Predictions of a model fitted to DFT for known or invented materials (not simulated directly)

crystal & symmetry & system & functional & migration barrier [eV] \\
\hline
Er1 Rb1 S2 & P63/mmc, No. 194 & migration of the rubidium vacancy, ion charge: 1, path: the easiest & ML-HSE06 on a learned potential's paths & 0.53 \\